Estimated by a model fitted to DFT

| Formula | Space group | System | Method | Result |
|---|---|---|---|---|
| InGaZnO4 | P2/m | Hf on Zn's site next to a vacancy of Ga, an ordered alloy | ML-predicted HSE06 | pairing energy (> 0 is attractive) for Hf_Zn^+2 + Vac_Ga^0 → (Hf_Zn–Vac_Ga)^+2 0.46 eV |
| bixbyite In2O3 | - | complex formed by In-site Sn and In-site Mn | ML-estimated HSE06 | pairing energy (> 0 is attractive) for Fermi level at the host's own trapped hole's level -0.62 eV |
| wurtzite GaN | P6_3mc, hexagonal | complex formed by Ga-site Ca and N-site C | surrogate HSE06 | pairing energy (> 0 is attractive) for C_N^0 + Ca_Ga^0 → (C_N–Ca_Ga)^0 0.76 eV |
| diamond-cubic Ge | - | complex formed by O in an interstitial position and Zn on a lattice site | ML-HSE06 | pairing energy (> 0 is attractive) for Zn_Ge^-2 + O_i^0 → (Zn_Ge–O_i)^-2 0.03 eV |